These calculated values have been blurred a little, so none is exact

Crystal  Space group  System  Method  Remark  Result
diamond-cubic Ge  Fd-3m  Ga on Ge's site next to In on Ge's site  approximate HSE06 hybrid DFT  -  binding energy E_b (> 0 is attractive) for Fermi energy at mid-gap -0.82 eV
Si  -  single vacancy paired with interstitial oxygen (V_Si–O_i)  approximate HSE06 hybrid DFT  -  binding energy E_b (> 0 is attractive) for V_Si^{0} + O_i^{0} ⇌ (V_Si-O_i)^{0} 2.05 eV
alpha-Al2O3  R-3c  Ca on Al's site next to Ge on Al's site  approximate HSE06 hybrid DFT  -  binding energy E_b (> 0 is attractive) for Ca_Al^{0} + Ge_Al^{+1} ⇌ (Ca_Al-Ge_Al)^{+1} 0 eV
monoclinic Ga2O3  -  substitutional sulfur on the oxygen site paired with substitutional sulfur on the oxygen site (S_O–S_O)  approximate HSE06 hybrid DFT  -  binding energy E_b (> 0 is attractive) for S_O^{0} + S_O^{0} ⇌ (S_O-S_O)^{0} -0.31 eV
monoclinic HfO2  -  substitutional lutetium on the hafnium site paired with substitutional niobium on the hafnium site (Lu_Hf–Nb_Hf)  approximate HSE06 hybrid DFT  -  binding energy E_b (> 0 is attractive) for Lu_Hf^{0} + Nb_Hf^{+1} ⇌ (Lu_Hf-Nb_Hf)^{+1} 0.12 eV
hexagonal BN  -  substitutional aluminum on the boron site paired with substitutional beryllium on the boron site (Al_B–Be_B)  approximate HSE06 hybrid DFT  -  binding energy E_b (> 0 is attractive) for neutral defects 0.41 eV
sinoite (Si2N2O)  -  vacancy on the oxygen sublattice paired with a vacancy on the silicon sublattice (V_O–V_Si)  approximate HSE06 hybrid DFT  v_Si can rearrange into a lower defect  binding energy E_b (> 0 is attractive) for V_O^{0} + V_Si^{0} ⇌ (V_O-V_Si)^{0} 2.99 eV
C  Fd-3m  As on C's site next to Sn on C's site  approximate HSE06 hybrid DFT  As_C–Sn_C(0) may not be converged  binding energy E_b (> 0 is attractive) for neutral defects -2.33 eV
bixbyite In2O3  -  substitutional molybdenum on the indium site paired with substitutional nitrogen on the oxygen site (Mo_In–N_O)  approximate HSE06 hybrid DFT  -  binding energy E_b (> 0 is attractive) for Mo_In^{+2} + N_O^{0} ⇌ (Mo_In-N_O)^{+2} 1.96 eV
ordered Hf0.5Zr0.5O2  #7  substitutional aluminum on the zirconium site paired with substitutional magnesium on the hafnium site (Al_Zr–Mg_Hf), compositionally ordered alloy  approximate HSE06 hybrid DFT  the host may rearrange around Al_Zr–Mg_Hf(0); Al_Zr–Mg_Hf can rearrange into a lower defect; the host may rearrange around Mg_Hf(0)  binding energy E_b (> 0 is attractive) for neutral defects 1.78 eV
ZrSiO4  I41/amd  N on O's site next to Y on Zr's site  approximate HSE06 hybrid DFT  -  binding energy E_b (> 0 is attractive) for Fermi level at the host's own trapped electron's level -0.66 eV
ZnSe  -  vacancy on the selenium sublattice paired with interstitial hydrogen (V_Se–H_i)  approximate HSE06 hybrid DFT  -  binding energy E_b (> 0 is attractive) for V_Se^{0} + H_i^{+1} ⇌ (V_Se-H_i)^{+1} 2.4 eV